Estimates, from a fitted model

# ML-estimated E_g [electronvolts]
RbFeBr₆Cl₃: 1.6
RbTb₃Se₅: 1.8
RbCuZrO₃: 3.0
Tl₀.₈In₀.₇₅Sn₀.₂₅Se₂: 1.7
Mn₂C₉F₁₃: 4.8
Co₂O₂.₈₅Pt₀.₁₅: 1.4
Zr₀.₀₅C₀.₉₅O₂: 5.6
V3Cd5ClO12: 3.1
Cu₁.₈₂Ni₀.₁₈O: 2.4
Ba₄Ni₅Mo₃O₁₈: 2.1
Ce₀.₈₅Pr₀.₁₅VO₄: 1.9
Cs₃Ba₅Tm₄As₃Se₂₀: 1.9
CdTePb2O6 (P21/c): 2.9
RbNiI₃: 1.5
KHg₃SbO₆: 2.4
BiSeCl: 1.5